Machine-learning estimates for materials that may not exist (not first-principles results).

With ML-r2SCAN with HSE06 band edges, we obtain for the Ge(111)–ScNi2Ga interface (remark: this method failed a lab check) an electron barrier of 0.35 eV.

With ML-r2SCAN with HSE06 band edges, we obtain for OsO2 on GaN(000-1) (remark: this method failed a lab check) an electron barrier of 1.49 eV.

With ML-r2SCAN with HSE06 band edges, we obtain for CuAl on diamond(110) (remark: this method failed a lab check) an electron barrier of 4.40 eV.

With ML-r2SCAN with HSE06 band edges, we obtain for the AlN(10-10)–IrSi interface (remark: this method failed a lab check) an electron barrier of 2.63 eV.